# Machine-learning estimates for known or invented materials (not calculations)

We ran ML-r²SCAN+rVV10 on a neutral Te vacancy in Bi2Se2Te [R-3m] (Te-rich) and found that its defect formation energy is 2.09 eV.
We ran ML-r²SCAN+rVV10 on amorphous Ge34Sn8Te42S16 (remark: a learned potential made the glass) and found that its ΔE_form is -0.06 eV atom⁻¹.
We ran ML-r²SCAN+rVV10 with HSE06 band edges on monolayer WSSe (Se side down) on Cu(111) (remark: this method failed a lab check) and found that its Schottky barrier Φn is 0.80 eV.
We ran ML-r²SCAN+rVV10 on tetragonal Zr3Te(110)/monoclinic Ta2Se3(10-1) (remark: this method failed a lab check) and found that its work of interfacial separation is 2.26 J m⁻².
We ran ML-r²SCAN, quasi-harmonic to first order on MoAuSn intermetallic [P31m, No. 157] and found that its average linear CTE at 300 K (r2SCAN) is 10.5 ppm/°C.
When ScP on H-terminated diamond(110) is calculated with ML-r²SCAN with HSE06 band edges (remark: this method failed a lab check), the Schottky barrier Φn is 4.61 eV.
When Li4Ga3Si3O12F [P-43n, No. 218] is calculated with ML-DFT-r2SCAN (remark: without LO-TO splitting), the ω_max(Γ) is 1018 cm^-1.
When the (100) face of Ag2HfI6 (silver hafnium iodide) [P21/c, No. 14] is calculated with ML-r²SCAN+rVV10, the ionization potential (IP) is 6.18 eV.